Estimated by a model fitted to DFT

At the estimated HSE06 level, a nearest-neighbor pair of a Cl atom at an interstitial site and Ba on the Sc site in bixbyite Sc2O3 (remark: shallow levels aren't counted) shows an energy of the +1/0 transition above the valence band top of 1.04 eV.

At the ML-HSE06 level, the complex formed by a fluorine interstitial defect and a vanadium interstitial defect in wurtzite GaN shows a complex binding energy for F_i (q = -1) + vanadium_i (q = +3) -> (F_i-vanadium_i) (q = +2) (positive means attraction) of 1.92 eV.

According to ML-HSE06, a nearest-neighbor pair of an oxygen vacancy and a vacancy on the oxygen site in monoclinic ZrO2 (remark: shallow levels aren't counted) has a thermodynamic charge transition level (0/-1) from the valence band of 4.79 eV.

According to ML-estimated HSE06, one Al atom in place of a host Ti atom adjacent to the Co interstitial in rutile TiO2 in P42/mnm has a binding energy (positive if they attract) (Al_Ti(-1) + Co_i(0) → Al_Ti–Co_i(-1)) of 0.25 eV.

According to estimated HSE06, a complex of substitutional Ti on the Zn site and F at an interstitial site at nearest-neighbour separation in zinc-blende ZnSe in F-43m has an energy released by the reaction Ti_Zn(+1) + F_i(-1) → Ti_Zn–F_i(0) of 0.66 eV.

At the ML-predicted HSE06 level, the Sr_Zr-Zr_i complex in Hf0.5Zr0.5O2 in hafnia's polar orthorhombic form, with Hf and Zr in alternate (001) planes (remark: shallow levels aren't counted) shows a ε(+2/0) above the valence band maximum of 3.94 eV.

At the ML-HSE06 level, As on Mo's site next to Si on Mo's site in 2H-MoS2 in P63/mmc shows a binding energy (positive if they attract) (As_Mo(-1) + Si_Mo(-1) → As_Mo–Si_Mo(-2)) of -0.07 eV.

According to ML-predicted HSE06, one Mg atom in place of a host Al atom immediately neighbouring the Sc-on-Al substitution in alpha-Al2O3 in R-3c has an energy gain upon Mg_Al(+1) + Sc_Al(+1) → Mg_Al–Sc_Al(+2) of 0.1 eV.

According to surrogate HSE06, the Fe_Ti-S_O complex in antiferrodistortive SrTiO3 (remark: shallow levels aren't counted) has a ε(+6/+5) − E_V of 0.77 eV.

At the ML-predicted HSE06 level, Mn on Al's site next to interstitial C in wurtzite AlN in P63mc shows a pair binding energy for a Fermi level at mid-gap of 1.29 eV.

According to ML-estimated r²SCAN, vanadium diffusing interstitially in rhombohedral lithium tantalate in R3c (neutral) has a migration barrier of 1.47 eV.

At the ML-HSE06 level, N at a Ge site next to a Li_i interstitial in alpha-Ge shows a binding energy, neutral complex from neutral partners of 1.35 eV.

According to estimated HSE06, the O_C-C_i complex in C in Fd-3m has a binding energy (positive if they attract) (O_C(-1) + C_i(0) → O_C–C_i(-1)) of 5.74 eV.

At the ML-hybrid DFT (HSE06) level, a complex of a substitutional vanadium impurity at the C site and a H interstitial in 4H-SiC in P63mc shows a binding energy (positive if they attract) (Fermi level at the valence band's top) of 0.23 eV.

According to ML-estimated r2SCAN, Cr_Si bound to a nearest-neighbour Si vacancy in the +2 charge state in Si in Fd-3m (diamond-cubic) has a rate-limiting migration barrier of 1.59 eV.

According to ML-predicted HSE06, the Si_Be-Na_i complex in bromellite (BeO) has a neutral binding energy of 1.53 eV.

At the estimated HSE06 level, the first-neighbour pair formed by one Ge atom in place of a host Zn atom and an interstitial K atom in wurtzite ZnO shows a fixed-charge binding energy (q = +1) of 0.18 eV.

At the estimated HSE06 level, an empty W lattice site with one Sc atom in place of a host W atom as its nearest neighbour in 2H-WSe2 in P63/mmc (remark: shallow levels aren't counted) shows a ε(-1/-2) − E_V of 0.8 eV.

According to estimated HSE06, Ca on In's site next to N on O's site in cubic In2O3 has a charge-conserving binding energy for Ca_In(-1) + N_O(+3) → Ca_In–N_O(+2) of 1.87 eV.

At the ML-estimated HSE06 level, a Li atom occupying a Hf site next to a F interstitial in monoclinic HfO2 in P21/c shows a binding energy for Li_Hf(-1) + F_i(-1) → Li_Hf–F_i(-2) of 1.5 eV.

At the ML-predicted HSE06 level, a complex of interstitial C and the Mg-on-Si substitution at nearest-neighbour separation in quartz (SiO2) in P3221 (remark: shallow levels aren't counted) shows an energy of the -2/-4 transition below the conduction band bottom of 0.67 eV.

According to estimated HSE06, a complex of the N_Si substitutional defect and Ti on the Si sublattice at nearest-neighbour separation in β-Si3N4 in P63/m (remark: shallow levels aren't counted) has a E(+2/+1) − E_VBM of 0.2 eV.

According to surrogate HSE06, Pd migration by the interstitial mechanism in GaSb in F-43m (zinc-blende, charge +2) has a hopping barrier for long-range diffusion of 0.64 eV.

According to surrogate HSE06, Fe replacing a La atom paired with Si on the La site in hexagonal La2O3 in P-3m1 (remark: shallow levels aren't counted) has a +3/+2 thermodynamic level (from VBM) of 0.39 eV.